Machine-learning estimates, not calculations

compound; method; remark; work of separation [J/m²]
Fd-3m YNi2(111) on P42/mnm MoO2(101); estimated r2SCAN+rVV10; -; 3.15
SnSe(111) (Cmcm) grown on BaSnF6(01-12); estimated r2SCAN+rVV10; -; 0.35
Ni(100) grown on NbGa3(112); estimated r2SCAN+rVV10; -; 3.92
TaB2(0001) grown on CuMnAs(001); estimated r2SCAN+rVV10; -; 4.46
Pt3Sn(111)/TiSi2(111) (C49 structure); estimated r2SCAN+rVV10; this method has passed no lab check, and failed one on pairs that react; 3
Ru2Si(010) grown on rhombohedral GeTe(11-20); estimated r2SCAN+rVV10; this method failed a lab check: work of separation; 2.45
Pd3B(110) grown on AuSn4(110); estimated r2SCAN+rVV10; -; 2.47
TiN(001)/RhSi(001) (FeSi type); estimated r2SCAN+rVV10; this method has passed no lab check, and failed one on pairs that react; 1.78
bcc W(100) grown on Li3PO4(100); estimated r2SCAN+rVV10; this method failed a lab check: work of separation; 0.86
PtSn(10-11) grown on monoclinic Ga2O3(100); estimated r2SCAN+rVV10; this method failed a lab check: work of separation; 0.83
Pb(111)/PdSi(111) (MnP type); estimated r2SCAN+rVV10; this method has passed no lab check, and failed one on pairs that react; 1.38
Sb2Te(0001) grown on BaSiN2(010); estimated r2SCAN+rVV10; this method failed a lab check: work of separation; 0.46